Estimates, from a fitted model

Columns: ML-estimated characteristic Debye temperature [kelvins]; ML-estimated shear modulus [GPa]; ML-estimated Young modulus [GPa]; ML-estimated formation enthalpy [eV per atom]; ML-estimated coefficient of linear thermal expansion [ppm/K]
AuS₂ 190 18.1 45.3 -0.02 16
InGa3S (Pnma) 220 23.5 59 -0.31 15
In₁.₇₂Sb₀.₁₅₆As₀.₁₀₄S₃ 240 19.6 51 -0.63 15
LaCuAs₂ 280 38.7 100 -0.93 15
Li₂SiRu 430 48.9 124 -0.43 16
EuCo₄B₄ 520 111 276 -0.41 9
Ba₀.₁₆Sr₀.₈₄LaHO₄ 330 35.0 90 -2.65 14
K₂As₂AuO 180 13.4 34.1 -0.81 28
TaGeF 310 60 155 -1.38 10
DyGe₂Cu₂ 340 53 138 -0.53 14
Y₅Cd₃ 230 28.0 73 -0.32 13
V₀.₅Cr₀.₅ 460 70 179 -0.06 9
Sn3Os (P42/mnm) 260 54 140 -0.07 10
Ba₀.₈₉P₁₁.₉₅Ir₄O₀.₀₅ 390 90 225 -0.74 7.1
Ca₀.₉₅Sr₀.₀₅Zn₂P₂ 400 48.4 118 -0.84 13
Ta₀.₉₄Hf₀.₀₆ (Im3̄m) 260 69 183 -0.04 6.6
PrYO₃ 440 70 179 -3.84 9
Bi₂Te₀.₃S₂.₇ 190 20.0 49.2 -0.30 15
LaNi₂GeAsP₂ 350 54 142 -0.79 12
Ta₀.₈₁CoNi₀.₀₅Sb₀.₉₅ 320 73 188 -0.30 9
InVH₅NO₅ 360 18.8 49.9 -1.28 15
NbSe₀.₆₈Te₁.₃₂ 180 23.8 60 -0.65 12
La₃Ir 140 14.6 40.1 -0.51 12
La₅O₄(SeO₃)₂Cl₃ 310 32.1 83 -2.92 16